Formula, Space group, System, Functional, Remark, Result
a-SmTaO4/GaN insulator-semiconductor interface, -, -, ML-r²SCAN with hybrid band edges, a learned potential made the glass; this method failed a lab check; 4f levels left out, conduction band discontinuity (SmTaO4 minus GaN) 1.61 eV
HgGa4Sb4Te, R3m, -, ML-r²SCAN+rVV10, -, mh 0.33 m0
Ag (111) on top of olivine-type BeAl2O4 (101), -, -, ML-r²SCAN+rVV10 with HSE06 band edges, -, electron injection barrier 4.83 eV
lanthanum mercury calcium oxide LaHg8Ca7O16, C2/m, (120) facet, ML-DFT-r2SCAN, -, workfunction 3.29 eV
"melt-quenched amorphous Zn–Mg–Ga–In–O (29.4 at.% Zn, 7.6 at.% Mg, 6.6 at.% Ga, 3.8 at.% In and 52.6 at.% O)", -, -, ML-DFT-r2SCAN, a learned potential made the glass, static dielectric constant ε0 12.1
Ti2ON2, P1, Nb substituting for Ti, "an ML model of the study of a defect (r²SCAN, against HSE06's band edges)", further charges may be stable, E_f(defect) at EF = (EV + EC)/2 for the most favorable chemical potentials -0.06 eV
BaSr(SeO4)2, R-3, "(0001) facet, from the bulk band edges", ML-DFT-HSE06, -, valence band maximum below the vacuum level 6.78 eV
La-Mg-Ga compound LaMg3Ga2, Immm, -, ML-DFT-r2SCAN, -, shear modulus of elasticity 38.5 GPa